{"compound": "P6/mmm La10Si8O3(10-10) on Cmcm Ta3N5(001), fit 2", "method": "ML-r2SCAN+rVV10", "remark": "this method failed a lab check", "work of separation [J/m²]": 2.40}